Crystal & Space group & System & Theory & Remark & Result \\
\hline
amorphous lutetium tantalum hafnium oxide (Ta/(Lu+Ta+Hf) = 0.29, Hf/(Lu+Ta+Hf) = 0.18) & - & - & ML-r2SCAN+rVV10 & a learned potential made the glass & ΔE$_f$ -3.56 eV atom⁻¹ \\
tetragonal Y$_3$Pd$_2$ & P4/mbm, #127 & (310)-oriented surface & ML-r2SCAN meta-GGA & - & WF 3.19 eV \\
hexagonal ZnO(10-10) covered by tetragonal Mg$_2$NF(001) & - & - & ML-r2SCAN+rVV10 & this method failed a lab check & separation work 1.77 J m-2 \\
monoclinic Pb$_7$V$_4$O$_8$F$_{18}$ & P2$_1$/c, #14 & - & ML-r2SCAN meta-GGA & - & effective mass of holes 7.3 mₑ \\
cubic LaPb$_3$(110)/tetragonal Pb$_2$ZrTiO$_6$(100) [perovskite (110)] contact & - & - & ML-r2SCAN+rVV10 with HSE06 band edges & this method failed a lab check & barrier height Φ$_{Bn}$ 0.61 eV \\
tetragonal Pd$_3$Cu & I4/mcm, #140 & - & ML-r2SCAN meta-GGA & - & G 48.3 GPa \\
monoclinic NaPtF$_5$ & C2/c, #15 & - & ML-r2SCAN meta-GGA & - & estimated bandgap energy 1.50 eV \\
orthorhombic CuCdAlS$_3$ & Imm2, #44 & interstitial S (S$_\text{i}$) diffusion, path: the easiest & ML-HSE06 on a learned potential's paths & - & migration barrier E$_m$ 0.51 eV \\
monoclinic BaYAgTe$_3$ & P2$_1$/m, #11 & - & ML-r2SCAN+rVV10 & - & effective mass of holes 0.57 mₑ \\
Si(110) covered by MnB & - & - & ML-r2SCAN meta-GGA & - & interfacial energy per unit area (γ$_{int}$) 2.28 J m-2 \\
rhombohedral PaTi$_3$Au$_4$Se$_{13}$ & R-3m, #166 & - & ML-r2SCAN meta-GGA & - & estimated bandgap energy 0.00 eV \\
trigonal CaZnCoN$_2$ & P3m1, #156 & (11-20)-oriented surface & ML-r2SCAN meta-GGA & - & valence band maximum below the vacuum level 3.44 eV \\